Surrogate-model predictions

Q: What does ML-predicted HSE06 hybrid DFT give for P on Al's site next to Sc on Al's site in wurtzite AlN (P63mc) (remark: shallow levels aren't counted)?
A: The (0/2−) thermodynamic transition level above the valence band edge is 4.88 eV.

Q: What does ML-estimated HSE06 hybrid DFT give for Be on Al's site next to Te on O's site in alpha-Al2O3 (R-3c) (remark: shallow levels aren't counted)?
A: The (0/−) thermodynamic transition level above the valence band edge is 2.87 eV.

Q: What does surrogate HSE06 hybrid DFT give for the Hf_Si–C_i pair in beta-Si3N4 (remark: shallow levels aren't counted)?
A: The (0/−) thermodynamic transition level above the valence band edge is 3.24 eV.

Q: What does ML-HSE06 hybrid DFT give for the C_La–Va_O pair in hexagonal La2O3 (remark: shallow levels aren't counted)?
A: The (4+/3+) thermodynamic transition level above the valence band edge is 0.44 eV.

Q: What does ML-predicted HSE06 hybrid DFT give for La on Ga's site next to a vacancy of P in zinc-blende GaP (F-43m) (remark: shallow levels aren't counted)?
A: The (−/2−) thermodynamic transition level above the valence band edge is 2.01 eV.

Q: What does ML-HSE06 hybrid DFT give for interstitial Co next to interstitial Si in diamond cubic Si (Fd-3m) (remark: shallow levels aren't counted)?
A: The (+/0) thermodynamic transition level above the valence band edge is 0.56 eV.

Task: estimate the ML-HSE06 hybrid DFT result for a selenium substitutional on silicon neighboring a vanadium interstitial in 4H-SiC (remark: shallow levels aren't counted).
Answer: (3+/2+) thermodynamic transition level above the valence band edge 0.83 eV

Q: What does ML-HSE06 hybrid DFT give for a tellurium substitutional on arsenic neighboring a vanadium interstitial in zinc-blende GaAs (remark: shallow levels aren't counted)?
A: The (+/0) thermodynamic transition level above the valence band edge is 1.26 eV.